Values estimated by a neural network:

Mg replacing Cu in BiCuO2 (P21/m) was studied in ML-DD-RSH-CAM (remark: further charges may be stable), where its trap level E_t − E_v (1+/0) equals 2.38 eV.
The (110) surface of Ti8Fe6Mo9N4 (P4/mmm) was studied in ML-r2SCAN meta-GGA, where its work function φ equals 4.22 eV.
a-Ga0.17Te0.83 was studied in ML-r²SCAN with HSE06's shift (remark: a learned potential made the glass; this method failed a lab check), where its predicted Tauc gap equals 0.63 eV.
Within ML-r²SCAN, quasi-harmonic to first order, Ni3CrO4(SeO4)2 (P-1) is found to have a mean linear thermal expansion coefficient at room temperature from r2SCAN of 10.3 ppm/°C.
Within ML-HSE06 hybrid DFT, amorphous Si49Ta30Al21 oxide (remark: a learned potential made the glass) is found to have a predicted band gap including tail states of 4.94 eV.
A dilute Co solute in As (R-3m) was studied in ML-r²SCAN+rVV10, where its solution enthalpy referenced to the pure solute element equals 0.95 eV.
Within ML-HSE06 hybrid DFT, amorphous silicon titanium oxynitride (Ti/(Si+Ti) = 0.03, N/(N+O) = 0.14) (remark: a learned potential made the glass) is found to have a predicted band gap including tail states of 3.97 eV.
Li2MgRhO4 (P2/m) was studied in ML-r2SCAN meta-GGA (remark: without LO-TO splitting), where its highest optical phonon frequency at Γ equals 639 cm⁻¹.
Ra2SrF6 (I4/mmm) was studied in ML-r2SCAN meta-GGA, where its predicted bandgap energy equals 6.98 eV.
the Si1−xGex (x = 0.625)/Si1−xGex (x = 0.125) interface on a (001) Si0.5Ge0.5 substrate was studied in ML-HSE06 + SOC (remark: this method failed a lab check), where its conduction band offset ΔE_c (positive if lower in Si0.375Ge0.625) equals -0.43 eV.
Within ML-r²SCAN+rVV10 with HSE06 band edges, a Hf(0001) coating on B2O3(01−11) is found to have an n-type barrier height of 3.16 eV.
Within ML-r²SCAN+rVV10, KBe4P3 (P4/mmm) is found to have an average LTC at room temperature excluding isotope scattering, from r2SCAN Boltzmann transport calculations of 10.7 W/m·K.
a crystalline Mo3Ru/a-Al2O3 stack was studied in ML-r2SCAN meta-GGA (remark: a learned potential made the glass), where its W_sep (unrelaxed) equals 2.31 J m⁻².
Within ML-RPBE, Co2CrTi (110) (Fm-3m) is found to have an E_ads(H) from RPBE of -0.78 eV.
amorphous Si37Al36Pt27 oxide was studied in ML-r²SCAN+rVV10 (remark: a learned potential made the glass), where its density ρ equals 4.05 g/cc.
Ta3V14Mo9 (R3m) was studied in ML-r2SCAN meta-GGA, where its plasma energy equals 3.46 eV.
Within ML-r2SCAN meta-GGA, a film of AuCu on AlGaAs2(110) is found to have an interface energy of 0.79 J m⁻².
Fr2NbO3F (I4mm) was studied in ML-r2SCAN meta-GGA, where its electron effective mass m* equals 0.57 m_0.
ordered BaTe0.2S0.8 (C2/m) (at T = 300 K) was studied in ML-r²SCAN+rVV10, where its isotopically pure lattice thermal conductivity equals 3.10 W/m·K.
A dilute Ag solute in bcc copper was studied in ML-r2SCAN meta-GGA, where its solution enthalpy referenced to the pure solute element equals 0.66 eV.
C15H8O7S (110) (P-1) (from the bulk band edges) was studied in ML-r²SCAN+rVV10, where its IP equals 6.05 eV.
the IrTe2/ML PtS2 contact was studied in ML-r²SCAN+rVV10, where its W_ad (unrelaxed) equals 0.33 J m⁻².
SrCaBiN2 (100) (Pmc21) was studied in an ML model of the study of adsorption in HSE06+D4 (starting from r²SCAN's structures), where its E_ads of CO (HSE06+D4) equals -1.20 eV.
the Mg(0001)/ML BiOCl contact was studied in ML-r²SCAN+rVV10, where its W_ad (unrelaxed) equals 0.33 J m⁻².